Machine-learning estimates, not calculations

surrogate HSE06 gives Mg on Al's site next to W on Al's site in wurtzite AlN in P63mc (remark: shallow levels aren't counted) a transition level above valence band (0/-1) of 4.41 eV.
ML-predicted HSE06 predicts that the Cl_Si-S_Si pair in silicon (remark: shallow levels aren't counted) has a ε(+3/+2) above the valence band maximum of 0.29 eV.
ML-HSE06 gives a nearest-neighbor pair of In in place of one La atom and a C_La substitution in hexagonal La2O3 in P-3m1 (remark: shallow levels aren't counted) a (+2/+1) level measured from the valence band maximum of 0.67 eV.
ML-HSE06 gives interstitial Ni next to substitutional Ba on the Zr site in zircon (ZrSiO4) (remark: shallow levels aren't counted) a position of the +3/+2 level above the VBM of 0.21 eV.
ML-HSE06 predicts that a single Al atom replacing Ga immediately neighbouring Sr on the Ga sublattice in InGaZnO4 in P2/m (an ordered alloy) (remark: shallow levels aren't counted) has a +1/0 ionization level above the VBM of 0.42 eV.
ML-predicted HSE06 gives a nearest-neighbor pair of In substituting for Mg and In in place of one Mg atom in rock-salt MgO (remark: shallow levels aren't counted) a transition level above valence band (0/-1) of 6.47 eV.
estimated HSE06 predicts that the N_C-Ru_Si pair in 4H-SiC (remark: shallow levels aren't counted) has a transition level above valence band (+3/+2) of 0.12 eV.
ML-HSE06 gives a Li_i interstitial beside a Si_B substitution in bulk hexagonal BN (remark: shallow levels aren't counted) a thermodynamic charge transition level (+1/0) from the valence band of 2.53 eV.
surrogate HSE06 gives a single Se atom replacing O paired with substitutional Te on the O site at nearest-neighbour distance in β-Ga2O3 in C2/m (remark: shallow levels aren't counted) a +2/0 charge-state transition energy above the VBM of 1.84 eV.
surrogate HSE06 predicts that the nearest-neighbour pair of Li occupying one Hf site and Ti substituting for Hf in monoclinic HfO2 (remark: shallow levels aren't counted) has a transition level above valence band (-1/-3) of 1.75 eV.
surrogate HSE06 gives Ge on C's site next to interstitial O in C in Fd-3m (remark: shallow levels aren't counted) a E(0/-2) − E_VBM of 3.91 eV.
estimated HSE06 predicts that a nearest-neighbor pair of zinc in place of one titanium atom and tungsten on the titanium site in rutile TiO2 (remark: shallow levels aren't counted) has a (+2/0) level measured from the valence band maximum of 0.51 eV.
ML-estimated HSE06 gives the K_Zr-Y_Hf pair in HfZrO4 in Pc (an ordered alloy) (remark: shallow levels aren't counted) a ε(0/-2) referenced to the valence band edge of 1.19 eV.
ML-predicted HSE06 gives the nearest-neighbour pair of a single O vacancy and La at a site normally held by Hf in HfSiO4 in I41/amd (remark: shallow levels aren't counted) a transition level above valence band (+1/-1) of 3.8 eV.
ML-HSE06 predicts that the first-neighbour pair formed by the Cd-on-Al substitution and a vacancy left by a missing Al atom in α-Al2O3 (remark: shallow levels aren't counted) has a E(0/-1) − E_VBM of 1.46 eV.
estimated HSE06 predicts that S on the O site beside Br on the O site in α-quartz SiO2 in P3221 (remark: shallow levels aren't counted) has a +1/-1 charge-state transition energy above the VBM of 5.53 eV.